Machine-learning estimates, not calculations

monoclinic HfO2, Ag–vacancy complex (AgHf–VHf) by surrogate HSE06 (remark: shallow levels aren't counted) => (−1/−2) charge transition level above the VBM 1.78 eV